Surrogate-model predictions

zinc-blende gallium monophosphide in F-43m, No. 216, diffusion of the Zr(Ga)-V(Ga) complex, 2- charge state by ML-predicted r2SCAN meta-GGA => migration barrier 2.14 eV
ZrO2 in P21/c, N migration by the interstitial mechanism, monoclinic, charge +1 by ML-predicted HSE06 hybrid DFT => migration barrier 2.68 eV
Al in Fm-3m, O migration by the interstitial mechanism, fcc by ML-estimated r2SCAN meta-GGA => migration barrier 0.88 eV
rhombohedral yttrium oxide fluoride in R-3m, No. 166, diffusion of interstitial La, 3+ charge state by ML-estimated HSE06 hybrid DFT => migration barrier 2.45 eV
ordered zinc-blende In0.5Ga0.5As in P-4m2, No. 115, diffusion of interstitial B, 1- charge state by ML-estimated r2SCAN meta-GGA => migration barrier 0.98 eV
bulk 2H-tungsten(IV) sulfide in P6_3/mmc, No. 194, diffusion of interstitial Cr, 3+ charge state by ML-estimated r2SCAN meta-GGA => migration barrier 1.25 eV
TaN in P-6m2, I migration by the vacancy mechanism, WC-type, on N's site, paired with a vacancy of N by estimated r2SCAN meta-GGA => migration barrier 5.19 eV
CdTe in F-43m, F migration by the vacancy mechanism, zinc-blende, on Te's site, paired with a vacancy of Te, charge +3 by ML-estimated r2SCAN meta-GGA => migration barrier 1.2 eV
zinc-blende ZnS in F-43m, No. 216, diffusion of interstitial N, neutral charge state by ML-r2SCAN meta-GGA => migration barrier 1.51 eV
monoclinic hafnium(IV) oxide in P2_1/c, No. 14, diffusion of the Br(O)-V(O) complex, 3+ charge state by ML-r2SCAN meta-GGA => migration barrier 2.3 eV
diamond-cubic carbon in Fd-3m, No. 227, diffusion of interstitial Ag, 1+ charge state by ML-estimated r2SCAN meta-GGA => migration barrier 2.28 eV
wurtzite aluminium nitride in P6_3mc, No. 186, diffusion of interstitial Pt, 1+ charge state by ML-r2SCAN meta-GGA => migration barrier 1.08 eV
hexagonal lanthanum sesquioxide in P-3m1, No. 164, diffusion of interstitial Pd, 2+ charge state by ML-r2SCAN meta-GGA => migration barrier 1.56 eV
rutile titanium(IV) oxide in P4_2/mnm, No. 136, diffusion of interstitial Ni, neutral charge state by ML-predicted HSE06 hybrid DFT => migration barrier 0.56 eV
α-quartz germanium(IV) oxide in P3_121, No. 152, diffusion of the Se(O)-V(O) complex, neutral charge state by ML-estimated r2SCAN meta-GGA => migration barrier 3.48 eV
hexagonal boron nitride in P6_3/mmc, No. 194, diffusion of interstitial Pd, 2+ charge state by ML-r2SCAN meta-GGA => migration barrier 0.48 eV
SiO2 in P3221, P migration by the vacancy mechanism, α-quartz, on O's site, paired with a vacancy of O, charge +1 by ML-predicted r2SCAN meta-GGA => migration barrier 3.98 eV
ordered ferroelectric Hf0.5Zr0.5O2 in Pc, No. 7, diffusion of interstitial Ta, 2+ charge state by estimated r2SCAN meta-GGA => migration barrier 2.27 eV
rhombohedral lanthanum aluminium oxide in R-3c, No. 167, diffusion of interstitial Pt, 2+ charge state by ML-predicted r2SCAN meta-GGA => migration barrier 2.79 eV
orthorhombic nickel monosilicide in Pnma, No. 62, diffusion of the Pt(Si)-V(Si) complex by surrogate r2SCAN meta-GGA => migration barrier 1.8 eV
fluorite-type calcium difluoride in Fm-3m, No. 225, diffusion of interstitial Mo, 3+ charge state by ML-estimated r2SCAN meta-GGA => migration barrier 2.57 eV
rock-salt titanium(IV) carbide in Fm-3m, No. 225, diffusion of the Zn(C)-V(C) complex by surrogate r2SCAN meta-GGA => migration barrier 4.36 eV
GaAs in F-43m, Bi migration by the interstitial mechanism, zinc-blende, charge -1 by surrogate r2SCAN meta-GGA => migration barrier 1.03 eV
rock-salt magnesium monoxide in Fm-3m, No. 225, diffusion of the Te(O)-V(O) complex, 2+ charge state by ML-estimated r2SCAN meta-GGA => migration barrier 3.24 eV